Estimated by a model fitted to DFT

{"compound": "cubic diamond (C)", "system": "substitutional Ru dopant neighboring a substitutional Sn dopant", "method": "ML-estimated HSE06", "Eb (Ru_C^+1 + Sn_C^0 → (Ru_C-Sn_C)^+1, isolated defects minus complex) [eV]": -0.06}
{"compound": "alpha-quartz SiO2", "system": "Ag at the Si position neighboring S at the O position", "method": "ML-HSE06", "Eb (Ag_Si^-1 + S_O^0 → (Ag_Si-S_O)^-1, isolated defects minus complex) [eV]": 3.9}
{"compound": "antiferrodistortive SrTiO3", "system": "Be at the Sr position neighboring Mg at the Ti position", "method": "ML-predicted HSE06", "Eb (Be_Sr^+1 + Mg_Ti^0 → (Be_Sr-Mg_Ti)^+1, isolated defects minus complex) [eV]": 0.62}
{"compound": "zinc-blende SiGe", "space_group": "F-43m", "system": "C at the Ge position neighboring Be at an interstitial site, ordered arrangement of the alloy atoms", "method": "ML-estimated HSE06", "Eb (C_Ge^0 + Be_i^+2 → (C_Ge-Be_i)^+2, isolated defects minus complex) [eV]": 0.11}
{"compound": "baddeleyite-type HfO2", "system": "N at the O position neighboring a missing O atom", "method": "ML-estimated HSE06", "Eb (N_O^-1 + v_O^-1 → (N_O-v_O)^-2, isolated defects minus complex) [eV]": -0.17}
{"compound": "diamond cubic Si", "system": "substitutional Ag dopant neighboring a substitutional Mo dopant", "method": "ML-HSE06", "Eb (Ag_Si^-1 + Mo_Si^0 → (Ag_Si-Mo_Si)^-1, isolated defects minus complex) [eV]": 1.8}
{"compound": "wurtzite GaN", "system": "Y at the Ga position neighboring a missing N atom", "method": "ML-HSE06", "Eb (Fermi energy at the conduction band edge, isolated defects minus complex) [eV]": 0.94}
{"compound": "HfZrO4", "space_group": "Pc", "system": "P at the Hf position neighboring an O interstitial, ordered arrangement of the alloy atoms", "method": "ML-HSE06", "Eb (Fermi level at the host's own trapped hole's level, isolated defects minus complex) [eV]": -0.04}
{"compound": "wurtzite AlN", "system": "As at the N position neighboring C at the N position", "method": "ML-predicted HSE06", "Eb (As_N^+1 + C_N^+1 → (As_N-C_N)^+2, isolated defects minus complex) [eV]": 1.78}
{"compound": "c-BN", "system": "P at the N position neighboring Se at the N position", "method": "estimated HSE06", "Eb (neutral defects, isolated defects minus complex) [eV]": -0.2}
{"compound": "2H-MoS2", "space_group": "P6_3/mmc", "system": "Hf at the Mo position neighboring Sc at the Mo position", "method": "ML-HSE06", "Eb (Fermi energy at mid-gap, isolated defects minus complex) [eV]": -0.38}
{"compound": "c-In2O3", "system": "C at the In position neighboring Sr at the In position", "method": "estimated HSE06", "Eb (Fermi energy at the conduction band edge, isolated defects minus complex) [eV]": 1.12}